However they are worded, all statements below give machine-learned estimates of the named method's results, not calculations or measurements. Some random noise has been added.

ML-predicted r2SCAN meta-GGA predicts the best-site segregation energy for an interface between GdSi and Ge (001) containing an interstitial fluorine atom (remark: an idealized interface) to be -4.1 eV.
Based on ML-predicted r2SCAN meta-GGA, the dopant segregation energy for an extra chromium atom between lattice sites at the junction of NbRh3 and Si (001) (remark: an idealized interface) is estimated at -2.0 eV.
Property: interfacial segregation energy; system: the Li_i defect at the buried interface of amorphous Sc0.6La0.4O1.5-covered Si (001) (remark: an idealized interface; a learned potential made the glass); ML-predicted r2SCAN meta-GGA value: -2.1 eV.
System: silver at an interstitial site at the plane of contact between YGa6 and SiGe (001) (remark: an idealized interface); functional: ML-predicted r2SCAN meta-GGA; interface segregation energy (lowest-energy interface site minus semiconductor bulk site): -1.63 eV.
